Surrogate-model predictions for known or invented materials (not first-principles results)

[ML-DFT (r2SCAN)] orthorhombic Al3 Ho9 In2 P2 S26 (Cmc2_1, #36): largest longitudinal open-circuit electric field per unit uniaxial stress = 78 mV m/N
[ML-DFT (r2SCAN)] BaZrGe2O7 (C2): largest longitudinal open-circuit electric field per unit uniaxial stress = 51 mV m/N
[ML-DFT (r2SCAN)] trigonal Bi2 Cs3 K1 Na2 (P3m1, #156): largest longitudinal open-circuit electric field per unit uniaxial stress = 62 mV m/N
[ML-r²SCAN+rVV10 and r²SCAN] orthorhombic Ag1 Ba1 Ge1 Li1 S4 (Imm2, #44): largest longitudinal open-circuit electric field per unit uniaxial stress = 57 mV m/N